Estimates for ideal, clean interfaces

Im-3m Na(100) on P4/mmm BaNb4O6(100) / ML-predicted r²SCAN+rVV10 / work of separation 0.82 J/m²
cubic CdS (110) deposited on cubic La2O3 (110) / ML-predicted r²SCAN+rVV10 / work of separation 1.2 J/m²
orthorhombic Pd3B (110) deposited on TiSi2 (111) [Fddd] / ML-predicted r²SCAN+rVV10 / work of separation 3.3 J/m²
tetragonal Ba2Nb5O9 (001) deposited on hexagonal Sr (10-11) / ML-predicted r²SCAN+rVV10 / work of separation 2.1 J/m²
SnSe (100) [Pnma] deposited on rhombohedral BiAlO3 (11-20) / ML-predicted r²SCAN+rVV10 / work of separation 0.66 J/m²
Fm-3m Yb(111) on Cmcm SrSn(001) / ML-predicted r²SCAN+rVV10 / work of separation 1.28 J/m²
Pm-3m NdZn(110) on R-3 BiI3(0001) / ML-predicted r²SCAN+rVV10 (remark: this method failed a lab check: work of separation) / work of separation 1.03 J/m²
tetragonal Mo5Si3 (100) deposited on CaCu5-type YCo5 (10-10) / ML-predicted r²SCAN+rVV10 / work of separation 4.42 J/m²
bcc Na (100) deposited on fcc Pt (111) / ML-predicted r²SCAN+rVV10 / work of separation 2.11 J/m²
Fm-3m K2Se(111) on P3121 AlPO4(0001) / ML-predicted r²SCAN+rVV10 / work of separation 1.43 J/m²
L12 ScRh3 (111) deposited on monoclinic Y2Si2O7 (110) / ML-predicted r²SCAN+rVV10 (remark: this method failed a lab check: work of separation) / work of separation 1.45 J/m²
cubic CoAl (110) deposited on rhombohedral LaCuO3 (10-14) / ML-predicted r²SCAN+rVV10 / work of separation 3.92 J/m²
P6/mmm BaAg5(0001) on Pmc21 ScAlN2(100) [wurtzite (11-20)] / ML-predicted r²SCAN+rVV10 (remark: this method failed a lab check: work of separation) / work of separation 1.3 J/m²
hexagonal Hf5Si3 (10-10) deposited on tetragonal ZnSiAs2 (110) / ML-predicted r²SCAN+rVV10 (remark: this method failed a lab check: work of separation) / work of separation 2.73 J/m²
trigonal La2O3 (0001) deposited on orthorhombic BaPdS2 (010) / ML-predicted r²SCAN+rVV10 / work of separation 0.66 J/m²
bcc W (110) deposited on mullite-type Bi2Al4O9 (010) / ML-predicted r²SCAN+rVV10 (remark: this method failed a lab check: work of separation) / work of separation 1.85 J/m²
Fm-3m NbN(100) on Pa-3 PdSb2(110) / ML-predicted r²SCAN+rVV10 / work of separation 1.52 J/m²
rhombohedral Zr3O (10-11) deposited on hexagonal CuScO2 (11-20) / ML-predicted r²SCAN+rVV10 (remark: this method failed a lab check: work of separation) / work of separation 2.76 J/m²
fcc Pd (100) deposited on tetragonal Mo3B2 (100) / ML-predicted r²SCAN+rVV10 / work of separation 4.68 J/m²
Fm-3m Au(111) on Pm-3m ErMg(100) / ML-predicted r²SCAN+rVV10 / work of separation 3.39 J/m²
Fd-3m ScNi2(100) on Fm-3m LaH2(111) / ML-predicted r²SCAN+rVV10 / work of separation 2.13 J/m²
hexagonal ZrB2 (0001) deposited on antifluorite Li2O (111) / ML-predicted r²SCAN+rVV10 (remark: this method failed a lab check: work of separation) / work of separation 1.39 J/m²
bcc Ta (100) deposited on cubic ScPtSb (110) / ML-predicted r²SCAN+rVV10 (remark: this method failed a lab check: work of separation) / work of separation 2.72 J/m²
orthorhombic CsO (010) deposited on trigonal CaO2H2 (0001) / ML-predicted r²SCAN+rVV10 / work of separation 0.35 J/m²
Fm-3m NdTe(100) on I41md NbP(103) / ML-predicted r²SCAN+rVV10 / work of separation 1.5 J/m²
fcc Cu (110) deposited on orthorhombic SrCO3 (101) / ML-predicted r²SCAN+rVV10 (remark: this method failed a lab check: work of separation) / work of separation 0.8 J/m²
bcc W (110) deposited on monoclinic La2Si2O7 (001) / ML-predicted r²SCAN+rVV10 (remark: this method failed a lab check: work of separation) / work of separation 1.39 J/m²
P4/nmm ZrSiS(001) on I-43m Pd16S7(110) / ML-predicted r²SCAN+rVV10 / work of separation 1.46 J/m²
I4/mmm Hf3Te2(001) on Pnma CoB(110) / ML-predicted r²SCAN+rVV10 / work of separation 0.89 J/m²
tetragonal Sn (101) deposited on fcc Co (100) / ML-predicted r²SCAN+rVV10 / work of separation 2.92 J/m²
D022 NbGa3 (001) deposited on cubic LuMg (111) / ML-predicted r²SCAN+rVV10 / work of separation 2.51 J/m²
hexagonal Pt2Si3 (0001) deposited on trigonal Mg4Ta2O9 (0001) / ML-predicted r²SCAN+rVV10 (remark: this method failed a lab check: work of separation) / work of separation 1 J/m²